Properties predicted by machine learning for possibly hypothetical materials (not calculations).

When the (101) surface of GeSnSe4 (I-4) is calculated with ML-r²SCAN+rVV10, the ionization potential (IP) is 5.9 eV.
We ran ML-r²SCAN+rVV10 on Ba₂CeS₄ (Cm, monoclinic) (remark: without LO-TO splitting) and found that its highest optical phonon frequency at Γ is 310 1/cm.
We ran ML-r²SCAN+rVV10 on Sr(001) deposited on NaCl(110) (rock salt type) (remark: this method failed a lab check) and found that its work of separation W_sep is 0.4 J/m².
When a-Mo₇₁Co₁₁B₁₈ (at.%) is calculated with ML-DFT (r2SCAN) (remark: a learned potential made the glass; the modulus is about 15% above a fully relaxed glass's), the elastic modulus (E) is 202 GPa.